B14H14S2 (P2) by ML-hybrid DFT (HSE06) -> predicted energy band gap 4.94 eV
Ir2Be3EuCl3 (Pm-3m, no. 221) by ML-DFT (r2SCAN) -> predicted energy band gap 0.00 eV
InAs/Zn0.5Cd0.5Se0.5625Te0.4375 interface on GaSb(001) by ML-HSE06+SOC (remark: this method failed a lab check) -> valence-band offset (first layer minus the second layer) 0.37 eV
Ni3As (Pm-3m), Ni migration by the vacancy mechanism, path: the easiest by ML-r2SCAN on a learned potential's paths -> E_m 0.94 eV
HfB2(11-20)/t-HfO2(001) interface by ML-r2SCAN+rVV10 with HSE06 band edges (remark: this method failed a lab check) -> n-SBH 1.94 eV
Ga4Al9Ta2Mg3 (P-3m1, no. 164) by ML-DFT (r2SCAN) -> B_0 90 GPa
amorphous Ti0.6Si0.27B0.13 by ML-DFT (r2SCAN) (remark: a learned potential made the glass) -> formation energy per atom -0.46 eV atom⁻¹
Zn14CuKS16 (I-42m, no. 121) by ML-DFT (r2SCAN) -> r2SCAN electronic dielectric constant 6.91
amorphous In0.61Sn0.22Al0.17O1.61 by ML-r2SCAN+rVV10 (remark: a learned potential made the glass) -> E 117 GPa
ZrP2Se7 (Fddd, no. 70), one phosphorus and one selenium atom with their lattice sites swapped, charge: 0 by ML-r2SCAN+rVV10 -> antisite pair formation energy (nearby sites) 2.62 eV
interface between V(110) and N-terminated Ta2N(0001) by ML-r2SCAN+rVV10 (remark: this method failed a lab check) -> work of separation W_sep 5.45 J/m²
TlAgSeBr6 (P312) by ML-r2SCAN+rVV10 -> m_e* 0.69 mₑ
UO(P2O7) (C2/m) by ML-r2SCAN+rVV10 -> hole effective mass 5.7 mₑ
ReMgAcO6 (P312, no. 149) by ML-DFT (r2SCAN) -> m_e* 1.31 mₑ
AgLuLi4C2O9 (R3m, no. 160) by ML-DFT (r2SCAN) (remark: without LO-TO splitting) -> maximum zone-center phonon frequency (no LO-TO splitting) 1468 cm^-1
SrYbCN2Br2 (Cm, no. 8), (010) face, from the bulk band edges by ML-hybrid DFT (HSE06) -> VBM depth below vacuum 4.06 eV
GaNaSi2C3 (P4_2/mmc, no. 131), (101) face by ML-DFT (r2SCAN) -> VBM depth below vacuum 3.33 eV
NbRh on ZnSe(001) by ML-DFT (r2SCAN) -> interfacial energy γ 0.81 J/m²
amorphous Zr0.2Ge0.28Te0.52 by ML-r2SCAN+rVV10 (remark: a learned potential made the glass) -> gravimetric density 5.50 g/cc
MnBaI4 (P2/c, no. 13), (001) face by ML-DFT (r2SCAN) -> VBM depth below vacuum 6.39 eV
amorphous C-Si (3 at.% Si, balance C, mass density 3.450 g cm⁻³) by ML-r2SCAN+rVV10 (remark: a learned potential made the glass) -> formation energy per atom 0.57 eV atom⁻¹
amorphous Zn0.57Sn0.38B0.05O1.41 by ML-DFT (r2SCAN) (remark: a learned potential made the glass) -> total dielectric constant (electronic + ionic) 14.1
ordered Hf1.6Ti0.4Si (P6_222, no. 180), (11-21) face by an ML model of the study of adsorption in HSE06+D4 (starting from r2SCAN's structures) -> ΔE_ads(CO) at the HSE06-D4 level -3.66 eV
Ga2SiS5 (P2_1/c, no. 14), phosphorus atom occupying a sulfur lattice site by ML-hybrid DFT (HSE06) (remark: further charges may be stable) -> transition level ε(0/-) measured from the VBM 1.36 eV
HfIn2CdN4 (I-42m, no. 121), (103) face by ML-DFT (r2SCAN) -> γ_surf 1.87 J/m²
MgSe1−xTex (x = 0.75)/CdxMg1−xTe (x = 0.8125) interface on CdTe(110) by ML-HSE06+SOC (remark: this method failed a lab check) -> valence-band offset (first layer minus the second layer) -0.58 eV
I4/mmm Dy2O2Te(103) on F-43m GaAs(110) by ML-r2SCAN+rVV10 (remark: this method failed a lab check) -> work of separation W_sep 0.67 J/m²
Sc3Hg2Ag4 (Amm2, no. 38), (013) face by ML-DFT (r2SCAN) -> γ_surf 1.13 J/m²
Ti3Rh5/Si(110) contact, with interfacial Sn by ML-r2SCAN with HSE06 band edges (remark: this method failed a lab check) -> n-SBH 0.57 eV
amorphous Sn0.53Ga0.32Al0.15O1.77 by ML-r2SCAN+rVV10 (remark: a learned potential made the glass) -> gravimetric density 5.86 g/cc
RbCsSbF5 (Cmcm, no. 63) by ML-DFT (r2SCAN) (remark: without LO-TO splitting) -> maximum zone-center phonon frequency (no LO-TO splitting) 532 cm^-1
VCo2Pt (R-3m), (0001) surface by ML-DFT (r2SCAN) -> r²SCAN ΔE_ads(C) 2.51 eV